Within ML-r2SCAN+rVV10 with HSE06 band edges, the Ar(100)/Ba2BiSbO6(10-14) interface is found to have a valence offset (film less substrate) of -5.48 eV.
the AlF3(0001)/AlN(0001)A interface was studied in ML-r2SCAN+rVV10 with HSE06 band edges, where its valence offset (film less substrate) equals -4.17 eV.
the Si2N2O(010)/RbF(100) interface was studied in ML-r2SCAN+rVV10 with HSE06 band edges, where its valence offset (film less substrate) equals 2.56 eV.
the SrMg2Sb2(0001)/SrMg2N2(0001) interface, coincidence cell 3 was studied in ML-r2SCAN+rVV10 with HSE06 band edges, where its valence offset (film less substrate) equals 0.80 eV.
Within ML-r2SCAN+rVV10 with HSE06 band edges, I4mm BaSrTi2O6(100) [perovskite (110)] on Ia-3 La2O3(110) is found to have a valence offset (film less substrate) of -0.20 eV.
the SrF2(111)/BaZnO2(01-12) interface was studied in ML-r2SCAN+rVV10 with HSE06 band edges, where its valence offset (film less substrate) equals -3.57 eV.
the PtF4(100)/Na2PtO2(011) interface was studied in ML-r2SCAN+rVV10 with HSE06 band edges, where its valence offset (film less substrate) equals -1.16 eV.
the CoAl2O4(100)/SrCaSi(100) interface was studied in ML-r2SCAN+rVV10 with HSE06 band edges, where its valence offset (film less substrate) equals -2.59 eV.
the rhombohedral InSe(0001)/NiO(100) interface was studied in ML-r2SCAN+rVV10 with HSE06 band edges, where its valence offset (film less substrate) equals 0.23 eV.
the Ba2CaWO6(001)/AgInO2(01-12) interface was studied in ML-r2SCAN+rVV10 with HSE06 band edges, where its valence offset (film less substrate) equals -1.03 eV.
the MgAl2Se4(0001)/ZnSiN2(100) interface, coincidence cell 2 was studied in ML-r2SCAN+rVV10 with HSE06 band edges, where its valence offset (film less substrate) equals 1.40 eV.
Within ML-r2SCAN+rVV10 with HSE06 band edges, the ZnGeAs2(110)/SrCN2(11-20) interface is found to have a valence offset (film less substrate) of 2.26 eV.
the Ga2S3(010)/Ba4Sb2O(101) interface was studied in ML-r2SCAN+rVV10 with HSE06 band edges, where its valence offset (film less substrate) equals -1.72 eV.
Within ML-r2SCAN+rVV10 with HSE06 band edges, the CaPtO3(010)/ScF3(100) interface is found to have a valence offset (film less substrate) of 4.07 eV.
R-3m YOF(0001) on Fddd Ag2SO4(001) was studied in ML-r2SCAN+rVV10 with HSE06 band edges, where its valence offset (film less substrate) equals -0.52 eV.
the AgAuF4(100)/AlGaN2(100) [wurtzite (11-20)] interface was studied in ML-r2SCAN+rVV10 with HSE06 band edges, where its valence offset (film less substrate) equals 0.06 eV.